Surrogate-model predictions for materials that may not exist (not simulated directly).

Ti3Tc2NiB3C3 [Pmmn, orthorhombic]; ML-r2SCAN; imaginary dielectric function ε_2 (interband only) at 0.75 eV: 37.3
Ba3ZnGa3Ge2 [P-62m, hexagonal]; ML-r2SCAN; imaginary dielectric function ε_2 (interband only) at 0.75 eV: 26.1
YB4Pd4Pt4Rh2 [Pmmn]; ML-r2SCAN; imaginary dielectric function ε_2 (interband only) at 0.75 eV: 48.1
Rh2Co3 [R-3m, rhombohedral]; ML-r2SCAN; imaginary dielectric function ε_2 (interband only) at 0.75 eV: 71
Sr2Mg3InSn4 [P-4m2]; ML-r2SCAN; imaginary dielectric function ε_2 (interband only) at 0.75 eV: 11.7
La6Ga2Ag3B4Ir3 [Cmm2]; ML-r2SCAN; imaginary dielectric function ε_2 (interband only) at 0.75 eV: 43.4
La2GaCu2AgSn2 [Cmmm, orthorhombic]; ML-r2SCAN; imaginary dielectric function ε_2 (interband only) at 0.75 eV: 37.5
Ba6Ca3MnNb4V3 [Cmc21, orthorhombic]; ML-r2SCAN; imaginary dielectric function ε_2 (interband only) at 0.75 eV: 40.6
La2RhIrSn4 [Amm2, orthorhombic]; ML-r2SCAN; imaginary dielectric function ε_2 (interband only) at 0.75 eV: 26.8
La3MnCu2Si3 [P1, triclinic]; ML-r2SCAN; imaginary dielectric function ε_2 (interband only) at 0.75 eV: 30.6
BaRhAg [Imma, orthorhombic]; ML-r2SCAN; imaginary dielectric function ε_2 (interband only) at 0.75 eV: 24.0
Ba2AuZn6Al [C2/m, monoclinic]; ML-r2SCAN; imaginary dielectric function ε_2 (interband only) at 0.75 eV: 55
Sr3Ni4Ga4 [I-43m]; ML-r2SCAN; imaginary dielectric function ε_2 (interband only) at 0.75 eV: 53
Zr3Cu2Al7 [R-3m, rhombohedral]; ML-r2SCAN; imaginary dielectric function ε_2 (interband only) at 0.75 eV: 41.3
ZrTiGe [I4/mmm, tetragonal]; ML-r2SCAN; imaginary dielectric function ε_2 (interband only) at 0.75 eV: 31.0
Ca2Ni4Ge3Sb [P4mm, tetragonal]; ML-r2SCAN; imaginary dielectric function ε_2 (interband only) at 0.75 eV: 27.4
Y5ScIn3 [P63/mcm]; ML-r2SCAN; imaginary dielectric function ε_2 (interband only) at 0.75 eV: 34.7
TbTi2N3 [Pnma, orthorhombic]; ML-r2SCAN; imaginary dielectric function ε_2 (interband only) at 0.75 eV: 26.9
MgHfRh2 [P4/mmm]; ML-r2SCAN; imaginary dielectric function ε_2 (interband only) at 0.75 eV: 57
Ir2AlSe [I41/amd, tetragonal]; ML-r2SCAN+rVV10; imaginary dielectric function ε_2 (interband only) at 0.75 eV: 12.4
TiNbGa [Pnma, orthorhombic]; ML-r2SCAN; imaginary dielectric function ε_2 (interband only) at 0.75 eV: 46.7
W2Ge [P4/nmm]; ML-r2SCAN; imaginary dielectric function ε_2 (interband only) at 0.75 eV: 33.4
Ba2AgGe7 [P-4m2, tetragonal]; ML-r2SCAN; imaginary dielectric function ε_2 (interband only) at 0.75 eV: 35.9
ScZrPt2Ga2 [R3m]; ML-r2SCAN; imaginary dielectric function ε_2 (interband only) at 0.75 eV: 23.9